| Crystal | Space group | Theory | Predicted bandgap [eV] |
|---|---|---|---|
| CsRbCu₂Ag₂Au₂S₄ | No. 119 | ML-r²SCAN+rVV10 | 1.1 |
| Tl₂ZrBr₄Cl₂ | No. 12 | ML-r²SCAN+rVV10 | 3.0 |